Surrogate-model predictions (not simulated directly)

formula, symmetry, case, functional, remark, result
InAs0.1875P0.8125/Ge on InP(001), -, -, ML-HSE06 + SOC, this method failed a lab check, conduction band offset ΔEc (positive if lower in InAs₀.₁₈₇₅P₀.₈₁₂₅) -0.1 eV
orthorhombic Y₃PSe₂, "Immm, no. 71", -, ML-r²SCAN, -, bulk modulus B0 84 GPa
(210)-oriented orthorhombic La₂Nb₃Si₄ surface, "Pnma, no. 62", -, ML-r²SCAN, -, work function 3.5 eV
(010)-oriented orthorhombic BaZrTi₃N₅ surface, "Cmcm, no. 63", -, ML-r²SCAN, -, work function 2.2 eV
monoclinic La₃AgO₆, "P2/m, no. 10", -, "ML-HSE06, on the structure from r²SCANh", -, electronic contribution to the relative permittivity at the HSE06 level 4.7
amorphous CaMgTaSi (atomic ratio Ca:Mg:Ta:Si = 60:8:7:25), -, -, ML-r²SCAN, a learned potential made the glass; the modulus is about 15% above a fully relaxed glass's, Young modulus 32 GPa
"amorphous Si–Ti–O (30.3 at.% Si, 3 at.% Ti and 66.7 at.% O)", -, -, ML-r²SCAN, a learned potential made the glass, per-atom formation energy -2.9 eV/atom
trigonal Rb₄BeAs₂, "P3̄1c, no. 163", arsenic-on-beryllium antisite, ML-HSE06, further charges may be stable, E(+1/0) - E_VBM 0.5 eV
amorphous Al0.7Ca0.3O1.35 on GaN, -, -, ML-r²SCAN with hybrid band edges, a learned potential made the glass; this method failed a lab check, electron injection barrier 2.2 eV
a-SiO₂/a-HfO₂ interface with TmO_x interlayer, -, -, ML-r²SCAN, a learned potential made the glass; this method failed a lab check; the HfO2 is largely crystalline, change in threshold voltage -0.24 V
Zr2Nb4Mn7, R-3m, -, ML-r²SCAN, -, predicted band gap Eg 0.0 eV
amorphous Se92In8 oxide, -, -, ML-r²SCAN+rVV10, a learned potential made the glass, density (d) 4.3 g/cc